Surrogate-model predictions

[ML-predicted r2SCAN+rVV10] Pnma HfSi(001) on P-3m1 Cs2PtC2(11-20) (remark: this method failed a lab check: work of separation): work of interfacial separation = 1.03 J m⁻²
[ML-predicted r2SCAN+rVV10] cubic PdCu3(111) on a trigonal ZrTe2(0001) substrate: work of interfacial separation = 1.22 J m⁻²
[ML-predicted r2SCAN+rVV10] perovskite Ti3AlC(100) on a fcc Au(100) substrate: work of interfacial separation = 3.88 J m⁻²
[ML-predicted r2SCAN+rVV10] cubic MgAu(100) on a hexagonal InGaO3(10-12) substrate (remark: this method failed a lab check: work of separation): work of interfacial separation = 2.76 J m⁻²
[ML-predicted r2SCAN+rVV10] hexagonal CaIn2P2(10-10) on an orthorhombic BaMgF4(010) substrate: work of interfacial separation = 0.42 J m⁻²
[ML-predicted r2SCAN+rVV10] tetragonal Ba2ZnN2(101) on a cubic ZnSe(110) substrate: work of interfacial separation = 0.42 J m⁻²
[ML-predicted r2SCAN+rVV10] Cmcm ZrSi(001) on P2/c GdTaO4(010) (remark: this method failed a lab check: work of separation): work of interfacial separation = 1.46 J m⁻²
[ML-predicted r2SCAN+rVV10] Pnma SrZrO3(010) on Fd-3m CoAl2O4(100): work of interfacial separation = 2.34 J m⁻²
[ML-predicted r2SCAN+rVV10] orthorhombic PdSi(011) on a tetragonal AgAuF4(100) substrate (remark: this method failed a lab check: work of separation): work of interfacial separation = 2.78 J m⁻²
[ML-predicted r2SCAN+rVV10] L12 Ni3Si(111) on a trigonal MgI2(0001) substrate (remark: this method failed a lab check: work of separation): work of interfacial separation = 0.4 J m⁻²
[ML-predicted r2SCAN+rVV10] Pm-3m LaPd3(100) on Im-3m Nb(100): work of interfacial separation = 4.41 J m⁻²
[ML-predicted r2SCAN+rVV10] orthorhombic YSi(111) on a rock-salt CdO(100) substrate (remark: this method failed a lab check: work of separation): work of interfacial separation = 1.85 J m⁻²